Properties predicted by machine learning for known or invented materials (not simulated directly)

CuRhSiS4 (space group Imma, no. 74), (011) slab, from the bulk band edges | ML-DFT-HSE06 | IP 5.8 eV
Ba2IrAgC (space group P4/mmm, no. 123) | ML-DFT-r2SCAN | shear modulus 28 GPa
Ti3CTe3 (space group P2_1/m, no. 11), (101) slab | ML-DFT-r2SCAN | surface formation energy 0.2 J m⁻²
I4/m Ta4N5(100) on R3m MoS2(0001) | ML-r²SCAN+rVV10 (remark: this method failed a lab check) | work of interfacial separation 1.1 J m⁻²
Sc(0001) in contact with CdF2(111) | ML-r²SCAN+rVV10 with HSE06 band edges | n-type Schottky barrier height 0.1 eV
AgHg2AlSe4 (space group I-4), Ag on Al's site, in the growth that favours it most | ML-r²SCAN+rVV10 with HSE06 band edges (remark: further charges may be stable) | E_form (E_F at midgap) 1.1 eV
CsTmBeTe3 (space group P2/c, no. 13) | ML-r²SCAN and r²SCAN+rVV10 | electronic dielectric constant 5.9
TiMnRh4Ge2 (space group R-3m, no. 166), (11-20) slab | ML-DFT-r2SCAN | surface formation energy 1.5 J m⁻²